CRu3Sn (Pm-3m, no. 221) by ML-r2SCAN => interband ε2 at 3 eV 19.8
Co3Ge9NiPd6 (Pmmm, no. 47) by ML-r2SCAN => interband ε2 at 3 eV 15.0
CuOSc3 (Pm-3m, no. 221) by ML-r²SCAN+rVV10 => interband ε2 at 3 eV 9.0
La3Mg2Pt3In (Amm2) by ML-r2SCAN => interband ε2 at 3 eV 9.7
B2Mn6P (Immm, no. 71) by ML-r2SCAN => interband ε2 at 3 eV 15.3
CuSb2Sr2 (Imma, no. 74) by ML-r²SCAN+rVV10 => interband ε2 at 3 eV 11.1
As3CGe3Nb5Ta5 (P1, no. 1) by ML-r2SCAN => interband ε2 at 3 eV 16.6
Ir9MgZr2 (P4/mmm, no. 123) by ML-r2SCAN => interband ε2 at 3 eV 19.9
Ga2Pt8Si (C2/m, no. 12) by ML-r2SCAN => interband ε2 at 3 eV 13.3
CuLaZn3 (Cmcm, no. 63) by ML-r2SCAN => interband ε2 at 3 eV 8.1
Co9Rh3Sn7Sr2 (C2/m, no. 12) by ML-r2SCAN => interband ε2 at 3 eV 12.0
Co2RhTa (P4/mmm, no. 123) by ML-r2SCAN => interband ε2 at 3 eV 29.7
Ag2YZr2 (I4/mmm, no. 139) by ML-r2SCAN => interband ε2 at 3 eV 10.9
AlW (P4/nmm, no. 129) by ML-r2SCAN => interband ε2 at 3 eV 23.8
Mg8NiPd2Sr (P6/mmm, no. 191) by ML-r2SCAN => interband ε2 at 3 eV 6.72
AgBaCuMg (R3m, no. 160) by ML-r²SCAN+rVV10 => interband ε2 at 3 eV 4.79